Properties predicted by machine learning for materials that may not exist (not calculations)

ML-r2SCAN+rVV10 run on KTlPdBr4 in Pmmm, (101) surface finished: ionization potential = 5.7 eV
ML-r2SCAN meta-GGA run on orthorhombic Sc₂B₃C in Pmma finished: resistivity at 300 K = 17 μΩ cm
ML-r2SCAN with HSE06 band edges run on rhombohedral Zn₄Se₃S in R3m, substitutional F impurity at the S site (F_{S}) (remark: further charges may be stable) finished: transition level above valence band (0/-1) = 2.0 eV
ML-r2SCAN+rVV10 run on R-3m Bi(0001) on R-3m RbLaS2(10-14) (remark: this method failed a lab check) finished: work of separation = 0.3 J/m²
ML-r2SCAN meta-GGA run on ErPt2 on CdS(000-1) finished: interface energy = -0.2 J/m²
ML-r2SCAN+U run on monoclinic MoVSn₂O₆ in C2/c finished: hole mass = 4 m_e
ML-r2SCAN+rVV10 run on orthorhombic ZnTmCsPo₃ in Cmcm, at a temperature of 300 K finished: isotopically pure lattice thermal conductivity = 0.9 W/(m K)
ML-r2SCAN+rVV10 with HSE06 band edges run on film of hexagonal GaN(0001)A on rhombohedral BaTiO₃(112̄0), fit 2 finished: valence offset (film less substrate) = 1.1 eV
ML-DFT (PBEsol) run on orthorhombic LaAcS in Pnnm finished: resistivity at 300 K = 76 μΩ cm
ML-r2SCAN+rVV10 run on P42/n Hf3Ge(100) on P-4m2 AlGaAs2(112) [zincblende (110)] (remark: this method failed a lab check) finished: work of separation = 2.5 J/m²
ML-r2SCAN+D3 run on silicon-antimony-selenium glass (20 at.% Si, 6 at.% Sb and 74 at.% Se) (remark: a learned potential made the glass) finished: formation energy = -0.2 eV/atom
ML-r2SCAN with hybrid band edges run on a-Mg₀.₆Ti₀.₄O₁.₄–Ga₂AsP interface (remark: a learned potential made the glass; this method failed a lab check) finished: electron barrier = 1.0 eV
ML-r2SCAN meta-GGA run on Cu3La3In2 in R-3m, (02-21) surface finished: surface energy = 0.9 J/m2
ML-HSE06 hybrid DFT run on CsCdBr3 in P63/mmc, Cd on Cs's site (remark: further charges may be stable) finished: transition level above valence band (+1/0) = 2.4 eV
ML-HSE06, on the structure from r2SCANh run on monoclinic chromium trioxide in P2₁/c finished: electronic permittivity in HSE06 = 3.6
ML-HSE06 hybrid DFT run on chalcopyrite GaInSb₂ finished: predicted band gap = 0.6 eV